Approximate values: calculated results with some random noise added.

When Ta migration by the interstitial mechanism in InP (F-43m, zinc-blende, charge +4, unpaired electrons: 1) is treated with approximate HSE06, the barrier to long-range migration in three dimensions is 1.9 eV.
Based on approximate r²SCAN, the migration energy barrier along the [0 0 1] direction for vanadium migration by the interstitial mechanism in Si2N2O (Cmc21, orthorhombic, charge +2, unpaired electrons: 3) is estimated at 0.98 eV.
Density functional theory with approximate r²SCAN puts the barrier to long-range migration in three dimensions for N migration by the interstitial mechanism in LaAlO3 (R-3c, rhombohedral, charge -1) at about 1.56 eV.
At the approximate r²SCAN level, the barrier to long-range migration in three dimensions for the tin–vacancy pair moving on the cobalt sublattice in fluorite-type cobalt disilicide (remark: In r2SCAN the search met a form with two or more host atoms on other elements' sites, 1.5 eV under the path's top) is 2.99 eV.
For the migration energy barrier along the [1 0 0] direction of Pd migration by the interstitial mechanism in HfZrO4 (Pc, ordered ferroelectric, charge 0), approximate r²SCAN yields about 1.06 eV.
Checked the approximate HSE06 migration energy barrier along the [0 0 1] direction for arsenic diffusing interstitially in rutile titanium dioxide (5+ charge state) (remark: The test that the top is a first-order saddle didn't settle) and got 0.56 eV.
For the barrier to long-range migration in three dimensions for the gallium–vacancy pair moving on the scandium sublattice in bixbyite scandium oxide (3- charge state), the approximate r²SCAN value is 2.30 eV.
The value we adopt for the approximate r²SCAN barrier to long-range migration in three dimensions of the chromium–vacancy pair moving on the tungsten sublattice in tungsten (remark: The final single points moved r2SCAN's barrier by +0.25 eV, so it depends on the k-points, or on which electronic state a run finds) is 1.9 eV.
[approximate r²SCAN] The barrier to long-range migration in three dimensions for the zirconium–vacancy pair moving on the yttrium sublattice in bixbyite yttrium oxide (2- charge state) is about 3.5 eV.
Q: What is the approximate r²SCAN barrier to long-range migration in three dimensions for platinum diffusing interstitially in zinc blende boron arsenide (neutral charge state)? A: about 1.2 eV.
Applied to palladium diffusing interstitially in hexagonal lanthanum oxide (neutral charge state), approximate r²SCAN gives the migration energy barrier E_m parallel to the (0 0 1) plane as about 0.07 eV.
As for Co migration by the interstitial mechanism in MoS2 (P63/mmc, bulk 2H, charge +1, unpaired electrons: 2), the migration energy barrier E_m parallel to the (0 0 1) plane with approximate r²SCAN comes out at about 0.51 eV.
If approximate r²SCAN is used for lithium diffusing interstitially in aluminum nitride (1+ charge state), the resulting migration energy barrier along the [0 0 1] direction is about 1.16 eV.
In the approximate HSE06 description of lanthanum diffusing interstitially in ordered zinc blende SiGe (3+ charge state) (remark: In r2SCAN, at the highest saddle, a mostly empty level lies below the host's valence edge, so the defect may not quite hold this charge there; At the highest saddle the closed shell isn't the lowest electronic state), the barrier to long-range migration in three dimensions is 1.76 eV.
Property: migration energy barrier along the [1 -1 0] direction; system: N migration by the interstitial mechanism in HfZrO4 (Pc, ordered ferroelectric, charge +3); approximate r²SCAN value: about 1.26 eV.
Q: What is the approximate HSE06 migration energy barrier along the [0 1 0] direction for nitrogen diffusing interstitially in ordered crystalline IGZO (3+ charge state)? A: 0.97 eV.
